Machine-learning estimates, not calculations

| formula | functional | work of separation per unit area [J/m2] |
|---|---|---|
| film of Pm-3m ZrIr3(100) on P63/mmc Cd(10-11) | surrogate r²SCAN+rVV10 | 3.74 |
| film of Fm-3m CsF(100) on Fm-3m KCl(100) | surrogate r²SCAN+rVV10 | 0.39 |
| film of P-6m2 MoC(10-11) on Fm-3m Au(100) | surrogate r²SCAN+rVV10 | 2.95 |
| film of I-42d CuGaSe2(101) on P3121 BeF2(10-10) | surrogate r²SCAN+rVV10 | 0.4 |